# Neural-network predictions for known or invented materials (not first-principles results)

Calculations on Zr3PtRh2Zn3 (space group P-62m) with ML-DFT-r2SCAN yield a shear modulus of 42 GPa.